compound	symmetry	case	method	remark	(+/0) donor level above the valence band [eV]
CaSbO2Cl	No. 63	Li at the Sb position (LiSb)	ML-HSE06	further charges may be stable	0.54
silver magnesium aluminum selenide (AgMg2AlSe4)	No. 121	Mn at the Mg position (MnMg)	ML-r²SCAN+rVV10 with HSE06 band edges	further charges may be stable	0.17
AlNbO4	Pbcn	Al vacancy	ML-HSE06	further charges may be stable	1.15
Cd3SeS2	No. 43	In at the Cd position (InCd)	ML-r²SCAN+rVV10 with HSE06 band edges	further charges may be stable	1.86
MgRb2Sb4O12	No. 148	Sb antisite on the Mg site (SbMg)	ML-r²SCAN with HSE06 band edges	further charges may be stable	4.18
Ga8As7P	F-43m	Si on Ga's site	ML-r²SCAN with HSE06 band edges	further charges may be stable	1.48
lanthanum tin oxide (La4Sn3O12)	No. 1	Sn antisite on the La site (SnLa)	ML-HSE06	further charges may be stable	3.12
trigonal MgTm2C2	P-3m1, trigonal	tin incorporated on the thulium sublattice	ML-r²SCAN with HSE06 band edges	further charges may be stable; 4f levels left out	1.06
Zn2GaO2N	Cmc21	Sn on Ga's site	ML-r²SCAN with HSE06 band edges	further charges may be stable	2.58
SiS2	No. 14	P at the Si position (PSi)	ML-r²SCAN with HSE06 band edges	further charges may be stable	2.50
zinc zirconium niobium oxide (ZnZrNb2O8)	No. 3	interstitial H (H_i)	ML-HSE06	further charges may be stable	4.19
bismuth protactinium oxide (Bi4Pa2O11)	No. 2	Pa vacancy (VPa)	ML-r²SCAN with HSE06 band edges	further charges may be stable	0.71
Te2O3F2	No. 2	interstitial H (H_i)	ML-r²SCAN+rVV10 with HSE06 band edges	further charges may be stable	3.43
AgAl2PSe2	I-4m2	Gd on Ag's site	ML-HSE06	further charges may be stable; 4f levels left out	1.79
silver zinc indium sulfide (AgZn2InS4)	No. 121	La at the Ag position (LaAg)	ML-r²SCAN with HSE06 band edges	further charges may be stable	2.07
ferroelectric orthorhombic HfO2	-	vanadium at the Hf position	ML-r²SCAN with HSE06 band edges	further charges may be stable	2.05